{"formula": "YMgIr", "sg": "P-62m", "xc": "ML-r2SCAN meta-GGA", "stiffness matrix element C13 [GPa]": 84}
{"formula": "La8Ti12Co6Mo3Pd9", "sg": "Pm", "xc": "ML-r2SCAN meta-GGA", "stiffness matrix element C13 [GPa]": 76}
{"formula": "Mg5AuPd4", "sg": "P4/mmm", "xc": "ML-r2SCAN meta-GGA", "stiffness matrix element C13 [GPa]": 90}
{"formula": "ordered Ba4Ge2.5Si0.5", "sg": "I-4", "xc": "ML-r2SCAN meta-GGA", "stiffness matrix element C13 [GPa]": 15}
{"formula": "MnSb2S4", "sg": "C2/m", "xc": "ML-r2SCAN+rVV10", "stiffness matrix element C13 [GPa]": 14}
{"formula": "YAu4Al", "sg": "Cmmm", "xc": "ML-r2SCAN meta-GGA", "stiffness matrix element C13 [GPa]": 98}
{"formula": "C18H18ClN3O4", "sg": "P1", "xc": "ML-r2SCAN+rVV10", "stiffness matrix element C13 [GPa]": 10}
{"formula": "ordered Ta1.5Nb0.5MoCN2", "sg": "Amm2", "xc": "ML-r2SCAN meta-GGA", "stiffness matrix element C13 [GPa]": 175}
{"formula": "Fe3SnV", "sg": "R-3m", "xc": "ML-r2SCAN meta-GGA", "stiffness matrix element C13 [GPa]": 67}
{"formula": "Mg2CoRuSb2", "sg": "Ibam", "xc": "ML-r2SCAN meta-GGA", "stiffness matrix element C13 [GPa]": 57}
{"formula": "Ba2MgBiSb", "sg": "Cmc21", "xc": "ML-r2SCAN+rVV10", "stiffness matrix element C13 [GPa]": 21}
{"formula": "Co6Si2B", "sg": "P-62m", "xc": "ML-r2SCAN meta-GGA", "stiffness matrix element C13 [GPa]": 181}
{"formula": "La4In2Se", "sg": "I4/mmm", "xc": "ML-r2SCAN meta-GGA", "stiffness matrix element C13 [GPa]": 29}
{"formula": "SrSi6", "sg": "Cmcm", "xc": "ML-r2SCAN meta-GGA", "stiffness matrix element C13 [GPa]": 42}
{"formula": "BaMg2Ga2N4", "sg": "P3m1", "xc": "ML-r2SCAN meta-GGA", "stiffness matrix element C13 [GPa]": 65}
{"formula": "CaGa2Te4", "sg": "I422", "xc": "ML-r2SCAN+rVV10", "stiffness matrix element C13 [GPa]": 16}
{"formula": "TmFe4Pd8", "sg": "I4/mmm", "xc": "ML-r2SCAN meta-GGA", "stiffness matrix element C13 [GPa]": 129}
{"formula": "BaSrAgAs", "sg": "R-3m", "xc": "ML-r2SCAN+rVV10", "stiffness matrix element C13 [GPa]": 19}
{"formula": "AuCo2Si8", "sg": "Immm", "xc": "ML-r2SCAN meta-GGA", "stiffness matrix element C13 [GPa]": 99}
{"formula": "BaSc3Sn3IrRh", "sg": "P-62m", "xc": "ML-r2SCAN meta-GGA", "stiffness matrix element C13 [GPa]": 54}
{"formula": "Li2S2O7", "sg": "Pnma", "xc": "ML-r2SCAN meta-GGA", "stiffness matrix element C13 [GPa]": 19}
{"formula": "C10H12CuN2O8Mo2", "sg": "P21/c", "xc": "ML-r2SCAN+rVV10", "stiffness matrix element C13 [GPa]": 17}
{"formula": "AgAsSeS2", "sg": "Cmc21", "xc": "ML-r2SCAN+rVV10 and r2SCAN", "stiffness matrix element C13 [GPa]": 19}
{"formula": "ordered CrAs0.6P0.4", "sg": "P-6m2", "xc": "ML-r2SCAN meta-GGA", "stiffness matrix element C13 [GPa]": 63}